Predictions of a model fitted to DFT for possibly hypothetical materials:

When Co9 Hf4 N9 Ti12 Zr2 (P6/mmm) is calculated with ML-r²SCAN, the ρλ is 28.0 ×10⁻¹⁶ Ω m².